Estimated by a model fitted to DFT

| Compound | Theory | Remark | Work of separation per unit area [J m⁻²] |
|---|---|---|---|
| Fm-3m Cu(100) on F-43m YNiBi(110) | estimated r2SCAN+rVV10 | this method failed a lab check: work of separation | 2.3 |